Calculated results with some random noise added

- α-Al2O3, complex of Ti on the Al site and Zn in place of one Al atom: approximate HSE06 binding energy (positive if they attract) (Ti_Al(+1) + Zn_Al(0) → Ti_Al–Zn_Al(+1)) 0.12 eV
- β-Ga2O3, interstitial As atom [+3]: approximate r2SCAN activation energy for migration (along [0 1 0]) 0.59 eV
- HfO2 (P21/c), interstitial B carrying total charge +3, monoclinic: approximate HSE06 migration enthalpy (along [0 0 1]) 0.4 eV